Machine-learning estimates for known or invented materials (not calculations)

According to ML-DFT (r2SCAN), the V-Mo-Mn compound V5Mo4Mn [P4/mmm] has a Debye temperature of 415 K.
At the ML-DFT (r2SCAN) level, lithium lanthanum oxide (LiLaO2) [P21/c] shows a Debye temperature of 429 K.
At the ML-DFT (r2SCAN) level, the Sr-Mg-Pd compound SrMg13Pd6 [P4/mnc] shows a Debye temperature of 299 K.
At the ML-DFT (r2SCAN) level, Na2MgSiP3 [P4/mmm] shows a Debye temperature of 364 K.
According to ML-DFT (r2SCAN), rubidium barium vanadium oxide (RbBa2V5O15) [Pc] has a Debye temperature of 298 K.
According to ML-r²SCAN+rVV10, TlLaP2Se6 [I4/m] has a Debye temperature of 165 K.
According to ML-DFT (r2SCAN), strontium thallium nickel sulfide (SrTlNi2S4) [I-42d] has a Debye temperature of 247 K.
At the ML-DFT (r2SCAN) level, rubidium sodium magnesium fluoride (Rb2NaMgF6) [Fm-3m] shows a Debye temperature of 347 K.
At the ML-DFT (r2SCAN) level, NbIn3Bi9Te5Pd4 [Cm] shows a Debye temperature of 156 K.
At the ML-DFT (r2SCAN) level, barium copper germanide (BaCu6Ge2) [P4/mmm] shows a Debye temperature of 282 K.
At the ML-DFT (r2SCAN) level, the Hf-Ti-Nb-Au compound HfTiNbAu [P4/mmm] shows a Debye temperature of 245 K.
According to ML-DFT (r2SCAN), lanthanum titanium tantalum oxide (LaTiTaO6) [P21/c] has a Debye temperature of 438 K.
At the ML-r²SCAN+rVV10 level, Ba4SnP4 [P-43n] shows a Debye temperature of 224 K.
According to ML-DFT (r2SCAN), ordered Ti0.25Hf0.75B [Pmm2] has a Debye temperature of 585 K.
At the ML-DFT (r2SCAN) level, Pt2CuAl [P4/mmm] shows a Debye temperature of 350 K.
At the ML-r²SCAN+rVV10 level, SiScRa3 [C2/m] shows a Debye temperature of 124 K.
At the ML-DFT (r2SCAN) level, Sr3Y6Sn15Ir7Pt6 [Amm2] shows a Debye temperature of 250 K.
At the ML-DFT (r2SCAN) level, CsUS2(CS3)Cl [P21/c] shows a Debye temperature of 166 K.
At the ML-r²SCAN+rVV10 level, SiAs2H2C7F5 [Pnma] shows a Debye temperature of 231 K.
At the ML-DFT (r2SCAN) level, the Sr-Cu-In compound Sr2Cu3In [I-4] shows a Debye temperature of 196 K.
At the ML-DFT (r2SCAN) level, the Zr-Fe-Rh-Al compound ZrFeRh4Al2 [P4/mmm] shows a Debye temperature of 436 K.
According to ML-DFT (r2SCAN), the Co-Rh-Pd compound CoRhPd2 [P4/mmm] has a Debye temperature of 373 K.
At the ML-DFT (r2SCAN) level, the Mg-Ti-Cu compound MgTiCu [Imma] shows a Debye temperature of 427 K.
According to ML-DFT (r2SCAN), calcium cobalt osmium nitride (Ca2Co2OsN4) [Pmmm] has a Debye temperature of 410 K.